Surrogate-model predictions

B₆As(0001) [R3̄m] covered by BP(111)A [F4̄3m] was studied in ML-estimated r2SCAN+rVV10, where its interfacial work of separation equals 4.2 J m-2.

Within ML-estimated r2SCAN+rVV10, FeSi₂(010) [Cmce] covered by YSi₂(101) [I4₁/amd] (remark: this method failed a lab check: work of separation) is found to have an interfacial work of separation of 2.1 J m-2.

Rh(111) [Fm3̄m] covered by PdHg(101) [P4/mmm] was studied in ML-estimated r2SCAN+rVV10, where its interfacial work of separation equals 3.1 J m-2.

Os(0001) on N-terminated Ti₃AlN(001) was studied in ML-estimated r2SCAN+rVV10 (remark: this method has passed no lab check, and failed one on pairs that react), where its interfacial work of separation equals 4.5 J m-2.

NdN(100) [Fm3̄m] covered by Cu₂SnS₃(010) [Cc] was studied in ML-estimated r2SCAN+rVV10, where its interfacial work of separation equals 1.4 J m-2.

CdS(110) [F4̄3m] covered by GeO₂(110) [P4₂/mnm] was studied in ML-estimated r2SCAN+rVV10, where its interfacial work of separation equals 0.4 J m-2.

I4/mcm Zr2Si(101) on I-42d CuInS2(103) was studied in ML-estimated r2SCAN+rVV10 (remark: this method failed a lab check: work of separation), where its interfacial work of separation equals 2.8 J m-2.

Within ML-estimated r2SCAN+rVV10, BaSiO₃(001) [P2₁2₁2₁] covered by LaRh₂(111) [Fd3̄m] (remark: this method failed a lab check: work of separation) is found to have an interfacial work of separation of 1.1 J m-2.

AgScSe₂(101̄0) [P3̄m1] covered by Ac(110) [Fm3̄m] was studied in ML-estimated r2SCAN+rVV10 (remark: this method failed a lab check: work of separation), where its interfacial work of separation equals 2 J m-2.

Zr(0001) on AlPO₄(101̄2) was studied in ML-estimated r2SCAN+rVV10 (remark: this method failed a lab check: a work of adhesion's change between two substrates), where its interfacial work of separation equals 1.9 J m-2.

Within ML-estimated r2SCAN+rVV10, Si₂N₂O(010) [Cmc2₁] covered by CaO₂(001) [I4/mmm] is found to have an interfacial work of separation of 2.2 J m-2.

Within ML-estimated r2SCAN+rVV10, K₃OI(110) [Pm3̄m] covered by Ca₂Al₂O₅(010) [Ima2] is found to have an interfacial work of separation of 0.9 J m-2.

Within ML-estimated r2SCAN+rVV10, Cmc21 MoP2(010) on Immm Na2PtO2(011) (remark: this method failed a lab check: work of separation) is found to have an interfacial work of separation of 0.7 J m-2.

Within ML-estimated r2SCAN+rVV10, Ca₂Al₂O₅(010) [Ima2] covered by YAg(110) [Pm3̄m] (remark: this method failed a lab check: work of separation) is found to have an interfacial work of separation of 2.1 J m-2.

CuMnAs(100) [P4/nmm] covered by W(100) [Im3̄m] was studied in ML-estimated r2SCAN+rVV10, where its interfacial work of separation equals 3.9 J m-2.

Within ML-estimated r2SCAN+rVV10, LiCoO₂(0001) [R3̄m] covered by Mg₂Sn(111) [Fm3̄m] is found to have an interfacial work of separation of 1.3 J m-2.

ZrN(100) [Fm3̄m] covered by Ti₅Si₃(101̄0) [P6₃/mcm] was studied in ML-estimated r2SCAN+rVV10, where its interfacial work of separation equals 2.6 J m-2.

Within ML-estimated r2SCAN+rVV10, Pd(100) [Fm3̄m] covered by Rh(100) [Fm3̄m] is found to have an interfacial work of separation of 5.1 J m-2.

GaSb(110) [F4̄3m] covered by C(111) [Fd3̄m] was studied in ML-estimated r2SCAN+rVV10, where its interfacial work of separation equals 2.6 J m-2.

Within ML-estimated r2SCAN+rVV10, P63/mmc Hf(0001) on Pnma CaSnO3(010) (remark: this method failed a lab check: work of separation) is found to have an interfacial work of separation of 4.7 J m-2.

Rh(001) on Ti5Si3(10−10) (Mn5Si3 structure) was studied in ML-estimated r2SCAN+rVV10 (remark: this method has passed no lab check, and failed one on pairs that react), where its interfacial work of separation equals 5.6 J m-2.

P2/c ScTaO4(010) on P42/nmc HfO2(100) was studied in ML-estimated r2SCAN+rVV10, where its interfacial work of separation equals 1.9 J m-2.

Li₃Sb(100) [Fm3̄m] covered by Nb₃Si(100) [P4₂/n] was studied in ML-estimated r2SCAN+rVV10 (remark: this method failed a lab check: work of separation), where its interfacial work of separation equals 1.8 J m-2.

BaTiO₃(100) [Amm2] covered by MnPt(101) [P4/mmm] was studied in ML-estimated r2SCAN+rVV10 (remark: this method failed a lab check: work of separation), where its interfacial work of separation equals 1.6 J m-2.